Machine-learning estimates, not calculations

Formula	Space group	System	Theory	Result
cubic indium phosphide	No. 216	Ba at the In position complexed with an In vacancy	ML-HSE	binding energy E$_{b}$ (positive means attraction) for Ba$_{\mathrm{In}}^{-}$ + V$_{\mathrm{In}}^{-}$ → (Ba$_{\mathrm{In}}$–V$_{\mathrm{In}}$)$^{2-}$ 0.74 eV
2H-WS2	P63/mmc	N on S's site next to Si on W's site	estimated HSE	binding energy E$_{b}$ (positive means attraction) for N$_{\mathrm{S}}^{-}$ + Si$_{\mathrm{W}}^{0}$ → (N$_{\mathrm{S}}$–Si$_{\mathrm{W}}$)$^{-}$ 0.1 eV
anatase titanium dioxide	No. 141	Ti vacancy complexed with a Cu interstitial	estimated HSE	binding energy E$_{b}$ (positive means attraction) for neutral defects 3.52 eV
wurtzite gallium nitride	No. 186	Ga vacancy complexed with a Li interstitial	estimated HSE	binding energy E$_{b}$ (positive means attraction) for neutral defects 3.62 eV
Cu2O	Pn-3m	In on Cu's site next to Na on Cu's site	ML-estimated HSE	binding energy E$_{b}$ (positive means attraction) for In$_{\mathrm{Cu}}^{+}$ + Na$_{\mathrm{Cu}}^{0}$ → (In$_{\mathrm{Cu}}$–Na$_{\mathrm{Cu}}$)$^{+}$ 0.1 eV
HfZrO4	Pc	Li on Hf's site next to Si on Zr's site, an ordered alloy	ML-predicted HSE	binding energy E$_{b}$ (positive means attraction) for Li$_{\mathrm{Hf}}^{3-}$ + Si$_{\mathrm{Zr}}^{0}$ → (Li$_{\mathrm{Hf}}$–Si$_{\mathrm{Zr}}$)$^{3-}$ 0.72 eV
2H-molybdenum disulfide	-	Mg at the Mo position complexed with Sc at the Mo position	estimated HSE	binding energy E$_{b}$ (positive means attraction) for neutral defects 0.8 eV
cubic boron arsenide	-	Sr at the B position complexed with Ti at the B position	estimated HSE	binding energy E$_{b}$ (positive means attraction) for Sr$_{\mathrm{B}}^{-}$ + Ti$_{\mathrm{B}}^{+}$ → (Sr$_{\mathrm{B}}$–Ti$_{\mathrm{B}}$)$^{0}$ 0.66 eV
alpha-quartz SiO2	P3221	Fe on Si's site next to interstitial O	estimated HSE	binding energy E$_{b}$ (positive means attraction) for neutral defects 1.6 eV
bixbyite indium oxide	No. 206	P at the In position complexed with an O vacancy	estimated HSE	binding energy E$_{b}$ (positive means attraction) for neutral defects 1.11 eV
B4 zinc oxide	-	Li at the Zn position complexed with a F interstitial	ML-HSE	binding energy E$_{b}$ (positive means attraction) for p-type limit, E$_{F}$ = E$_{v}$ 1.22 eV
rutile tin dioxide	No. 136	Mg at the Sn position complexed with Mo at the Sn position	estimated HSE	binding energy E$_{b}$ (positive means attraction) for Mg$_{\mathrm{Sn}}^{-}$ + Mo$_{\mathrm{Sn}}^{2+}$ → (Mg$_{\mathrm{Sn}}$–Mo$_{\mathrm{Sn}}$)$^{+}$ 1.45 eV
diamond-cubic germanium	No. 227	substitutional Fe dopant complexed with a H interstitial	surrogate HSE	binding energy E$_{b}$ (positive means attraction) for neutral defects 0.56 eV
silicon-I	-	substitutional Sn dopant complexed with a Fe interstitial	surrogate HSE	binding energy E$_{b}$ (positive means attraction) for neutral defects -0.01 eV
sinoite (disilicon dinitride oxide)	-	N vacancy complexed with a N vacancy	surrogate HSE	binding energy E$_{b}$ (positive means attraction) for p-type limit, E$_{F}$ = E$_{v}$ -2.01 eV
zinc-blende Si$_{0.5}$Ge$_{0.5}$	-	B at the Si position complexed with Pd at the Ge position, alloy with ordered site occupancy	ML-estimated HSE	binding energy E$_{b}$ (positive means attraction) for p-type limit, E$_{F}$ = E$_{v}$ 0.48 eV